Within ML-r2SCAN, Ca₅YbMgP₂H₆ [P1, no. 1] (remark: without LO-TO splitting) is found to have a top zone-centre optical mode of 1093 cm-1.
PdPS [Pbcn, no. 60] was studied in ML-r2SCAN+rVV10 (remark: without LO-TO splitting), where its top zone-centre optical mode equals 519 cm-1.
β′-LiNiPO₄ was studied in ML-r2SCAN+U (remark: without LO-TO splitting), where its top zone-centre optical mode equals 1113 cm-1.
colusite Cu₁₃Ge₃WS₁₆ was studied in ML-r2SCAN (remark: without LO-TO splitting), where its top zone-centre optical mode equals 415 cm-1.
Fr₂Li₂Mo₃O₁₁ [P2₁, no. 4] was studied in ML-r2SCAN+U (remark: without LO-TO splitting), where its top zone-centre optical mode equals 961 cm-1.
Within ML-r2SCAN, CoPd₈Se₈ [P4̄, no. 81] (remark: without LO-TO splitting) is found to have a top zone-centre optical mode of 265 cm-1.
Cu₂CdSiO₂Se₂ [Fmm2, no. 42] was studied in ML-HSE06 (remark: without LO-TO splitting), where its top zone-centre optical mode equals 835 cm-1.
C₇H₅ClO₃ [P2₁/c, no. 14] was studied in ML-r2SCAN+rVV10 (remark: without LO-TO splitting), where its top zone-centre optical mode equals 3212 cm-1.
Within ML-r2SCANh, HfGe₇O₁₆ [R3̄m, no. 166] (remark: without LO-TO splitting) is found to have a top zone-centre optical mode of 864 cm-1.
Within ML-r2SCAN0, DyAlO₃ perovskite (remark: without LO-TO splitting) is found to have a top zone-centre optical mode of 762 cm-1.
Ga₇GeAs₃S₄ [Pm, no. 6] was studied in ML-r2SCAN (remark: without LO-TO splitting), where its top zone-centre optical mode equals 345 cm-1.
ZnCr₂O₇ [P2₁, no. 4] was studied in ML-r2SCAN (remark: without LO-TO splitting), where its top zone-centre optical mode equals 1068 cm-1.
Within ML-r2SCAN+rVV10, MgGa2TeS6 [C2/c] (remark: without LO-TO splitting) is found to have a top zone-centre optical mode of 404 cm-1.
Within ML-r2SCAN, VAu₂ [Fddd, no. 70] (remark: without LO-TO splitting) is found to have a top zone-centre optical mode of 210 cm-1.
Cr2ZrSe5 [C2/m] was studied in ML-r2SCAN (remark: without LO-TO splitting), where its top zone-centre optical mode equals 289 cm-1.
Within ML-r2SCAN+rVV10, La₆AlSe₅ [C2/m, no. 12] (remark: without LO-TO splitting) is found to have a top zone-centre optical mode of 226 cm-1.